| crystal | space group | case | functional | remark | result |
|---|---|---|---|---|---|
| Bi$_{2}$Si$_{4}$O$_{11}$ | P-1 | - | ML-r²SCAN | without LO-TO splitting | top optical phonon 1165 cm-1 |
| a-SiO$_{2}$/a-HfO$_{2}$ interface with Ag–Sc oxide interlayer (cation ratio 75:25) | - | - | ML-r²SCAN | a learned potential made the glass; this method failed a lab check; the HfO2 is largely crystalline | threshold shift -0.853 V |
| IrW$_{2}$Ti$_{8}$ | C2/m | neutral Ir vacancy, Ir-rich | ML-r²SCAN | - | defect formation energy 4.64 eV |
| a-Sn$_{19.2}$Zn$_{18.8}$In$_{2}$O$_{60.1}$ | - | - | ML-r2SCAN+rVV10 | a learned potential made the glass | Young's modulus 116 GPa |
| a-La$_{18.8}$Al$_{11.9}$Si$_{7.7}$O$_{61.5}$ | - | - | ML-r²SCAN | a learned potential made the glass | formation energy -3.42 eV/atom |
| Ga$_{2}$Au$_{3}$Ca$_{3}$ | Cmcm | neutral Ca vacancy, Ca-rich | ML-r²SCAN | - | defect formation energy 2.30 eV |
| TaV2P | Cmcm | - | ML-r²SCAN | - | shear modulus 121 GPa |
| V$_{2}$NbO$_{6}$ | P-3m1 | - | ML-HSE | - | predicted band gap 1.23 eV |
| 1L SnO/ZrC(100) interface | - | - | ML-r2SCAN+rVV10 with HSE06 band edges | this method failed a lab check | electron barrier 1.81 eV |
| a-Si$_{22.3}$Mg$_{8.6}$Y$_{6.3}$O$_{62.8}$ | - | - | ML-r2SCAN+rVV10 | a learned potential made the glass | formation energy -3.14 eV/atom |
| TaN(10-10) (P-6m2)/GeS(100) stack | - | - | ML-r2SCAN+rVV10 | this method failed a lab check | work of separation 0.52 J/m² |
| ZrSiO$_{4}$(110) on hexagonal MoTe$_{2}$(0001) | - | - | ML-r2SCAN+rVV10 with HSE06 band edges | - | valence offset (film less substrate) -4.27 eV |